Estimates, from a fitted model

For each compound: ML-estimated band gap [electronvolts]; ML-estimated Debye temperature θ_D [K]; ML-estimated thermal conductivity k [W/(m K)]; ML-estimated atomic volume [Å^3]
BaTiN2 = 1.64, 380, 5.4, 16.19
CuBi(PS3)2 = 1.48, 230, 1.2, 21.4
MgSnP2 = 1.92, 350, 7.8, 24.7
AgHg(BO2)3 = 3.09, 320, 2.6, 11.37
InN0.99S0.01 = 0.89, 390, 73, 15.34
Ge3Sb0.02Bi1.98Te6 = 0.25, 170, 0.73, 29.5
monoclinic Bi0.92In0.08Br3 (space group C2/m) = 2.51, 110, 0.42, 34.5
Sr2Bi3H3Cl10 = 2.91, 160, 0.53, 24.7
BaHBr0.98In0.02 = 4.05, 210, 1.4, 25.8
Cd0.5Mg0.5Te = 2.37, 170, 2.5, 33.1
cubic Sn0.7Ca0.3S (space group Fm-3m) = 1.10, 270, 1.2, 24.2
MgGa2B2O7 = 6.00, 670, 6.1, 9.15
VZnSnAs = 0.34, 250, 4.5, 19.52
Ge0.33Sn0.67S = 1.29, 230, 1.0, 23.2
Li0.82SnZnCu1.18S4 = 1.77, 310, 2.6, 20.4
K1.98Li0.02O = 2.79, 300, 2.5, 21.9